Estimated by a model fitted to DFT

At the ML-estimated r²SCAN+rVV10 level, Ni (111) covered by CuSe2 (001) shows a work of separation W_sep of 2.7 J m⁻².
According to ML-estimated r²SCAN+rVV10, NaF (100) covered by TaB2 (0001) (remark: this method failed a lab check: work of separation) has a work of separation W_sep of 0.4 J m⁻².
According to ML-estimated r²SCAN+rVV10, NaYS2 (0001) covered by ZrSe2 (0001) has a work of separation W_sep of 0.4 J m⁻².
According to ML-estimated r²SCAN+rVV10, Ag2ZnSiO4 (010) covered by Bi2O2Se (112) has a work of separation W_sep of 1.2 J m⁻².
At the ML-estimated r²SCAN+rVV10 level, NbRu (101) covered by PdAs2 (100) shows a work of separation W_sep of 3.2 J m⁻².
According to ML-estimated r²SCAN+rVV10, P63/mmc Co(0001) on Fm-3m Au(100) has a work of separation W_sep of 3.3 J m⁻².
At the ML-estimated r²SCAN+rVV10 level, P63/mmc Mg(0001) on F-43m GaSb(110) (remark: this method failed a lab check: work of separation) shows a work of separation W_sep of 0.9 J m⁻².
At the ML-estimated r²SCAN+rVV10 level, Ba (110) on SrO-ended cubic perovskite-structured SrTiO3 (001) (remark: this method failed a lab check: a work of adhesion's change between two substrates) shows a work of separation W_sep of 0.6 J m⁻².
At the ML-estimated r²SCAN+rVV10 level, ZnTiO3 (10-14) covered by Th (100) (remark: this method failed a lab check: work of separation) shows a work of separation W_sep of 2.3 J m⁻².
At the ML-estimated r²SCAN+rVV10 level, Mg4Nb2O9 (0001) covered by YH2 (110) (remark: this method failed a lab check: work of separation) shows a work of separation W_sep of 1.5 J m⁻².
According to ML-estimated r²SCAN+rVV10, La (001) on rock salt-structured HfC (110) (remark: this method has passed no lab check, and failed one on pairs that react) has a work of separation W_sep of 3.6 J m⁻².
At the ML-estimated r²SCAN+rVV10 level, HfO2 (001) [Pbca] covered by HfH2 (112) (remark: this method failed a lab check: work of separation) shows a work of separation W_sep of 1.8 J m⁻².